LuScO2Te [P21/m] by ML-r²SCAN → centroid of the phonon DOS 268 cm-1
GaAlSeS2 [P1] by ML-r²SCAN → centroid of the phonon DOS 235 cm-1
As2O5 [P41212] by ML-r²SCAN → centroid of the phonon DOS 450 cm-1
Ba3SrSb2O9 [P63/mmc] by ML-r2SCAN+U → centroid of the phonon DOS 292 cm-1
SmRhSe3 [Pnma] by ML-r²SCAN → centroid of the phonon DOS 153 cm-1
Ra2Sb2O7 [Imma] by ML-r²SCAN → centroid of the phonon DOS 316 cm-1
CrSiS3 [R-3] by ML-r2SCAN+rVV10 → centroid of the phonon DOS 288 cm-1
YFeSi [P4/nmm] by ML-r²SCAN → centroid of the phonon DOS 201 cm-1
LuAlTeO6 [P-31c] by ML-r²SCAN → centroid of the phonon DOS 420 cm-1
In5P3S3 [P-62m] by ML-r²SCAN → centroid of the phonon DOS 196 cm-1
SrMgGe2 [Pnma] by ML-r²SCAN → centroid of the phonon DOS 149 cm-1
Ca2O(SeO4) [C2/m] by ML-r²SCAN → centroid of the phonon DOS 364 cm-1